Estimates for ideal, clean interfaces

Ti$_{2}$AlN(0001)/Ta(110) interface; surrogate r2SCAN+rVV10; work of separation: 5.2 J/m²
In(001)/MgAg(111) interface; surrogate r2SCAN+rVV10; work of separation: 1.7 J/m²
NiFe$_{2}$O$_{4}$(100) [spinel (110)]/TiS$_{3}$(001) interface; surrogate r2SCAN+rVV10; work of separation: 0.4 J/m²
TaSb$_{2}$(001)/RbDyS$_{2}$(0001) interface; surrogate r2SCAN+rVV10 (remark: this method failed a lab check: work of separation); work of separation: 0.4 J/m²
GaGeTe(0001)/As$_{2}$Te$_{3}$(100) interface; surrogate r2SCAN+rVV10; work of separation: 0.2 J/m²
R3m CsGeI3(11-20) on I-42d AgGaS2(101); surrogate r2SCAN+rVV10; work of separation: 0.3 J/m²
GaPO$_{4}$(0001)/MgCl$_{2}$(0001) interface; surrogate r2SCAN+rVV10; work of separation: 0.1 J/m²
ZrIr$_{3}$(111)/Tb(0001) interface; surrogate r2SCAN+rVV10; work of separation: 4.2 J/m²
NbAs(103)/Ru$_{5}$Si$_{3}$(010) interface; surrogate r2SCAN+rVV10; work of separation: 2.9 J/m²
TiSi(001)/ScGe(010) interface; surrogate r2SCAN+rVV10; work of separation: 2.2 J/m²
rhombohedral CuAlO$_{2}$(01$\bar{1}$2)/HgCdTe$_{2}$(001) [zincblende (100)] interface; surrogate r2SCAN+rVV10; work of separation: 0.4 J/m²
TaN(10$\bar{1}$0) (P$\bar{6}$m2)/AlB2-type YSi$_{2}$(10$\bar{1}$0) interface; surrogate r2SCAN+rVV10; work of separation: 1.5 J/m²
Nb₄O₅ (100)/BaNiO₃ (112̄0) interface; surrogate r2SCAN+rVV10 (remark: this method failed a lab check: work of separation); work of separation: 3.4 J/m²
PtSn(10$\bar{1}$0)/Ti$_{5}$Al$_{2}$C$_{3}$(0001) interface; surrogate r2SCAN+rVV10; work of separation: 3.4 J/m²
MgO(110)–CuPd(110) interface; surrogate r2SCAN+rVV10 (remark: this method failed a lab check: a work of adhesion's change between two substrates); work of separation: 2 J/m²
BeO(10$\bar{1}$0)/BeO$_{2}$H$_{2}$(011) interface; surrogate r2SCAN+rVV10; work of separation: 1 J/m²
Co$_{2}$MnSi(111)/NaYS$_{2}$(0001) interface; surrogate r2SCAN+rVV10 (remark: this method failed a lab check: work of separation); work of separation: 1 J/m²
NiSb(0001)/LaSb(100) interface; surrogate r2SCAN+rVV10; work of separation: 2.2 J/m²
TaP(001)/InGaAs$_{2}$(001) [zincblende (100)] interface; surrogate r2SCAN+rVV10 (remark: this method failed a lab check: work of separation); work of separation: 3.1 J/m²
Sc$_{2}$Se$_{3}$(001)/cubic LaAlO$_{3}$(110) interface; surrogate r2SCAN+rVV10; work of separation: 1.4 J/m²
Pm-3m HfRu(100) on Pbcn AlTaO4(010); surrogate r2SCAN+rVV10 (remark: this method failed a lab check: work of separation); work of separation: 3 J/m²
P213 PtAl(111) on Pnma SrGd2O4(100); surrogate r2SCAN+rVV10 (remark: this method failed a lab check: work of separation); work of separation: 1.2 J/m²
NaBr(100)/rhombohedral InSe(0001) interface; surrogate r2SCAN+rVV10; work of separation: 0.2 J/m²
Immm V3B4(001) on P-3m1 BaMg2As2(0001); surrogate r2SCAN+rVV10 (remark: this method failed a lab check: work of separation); work of separation: 1.8 J/m²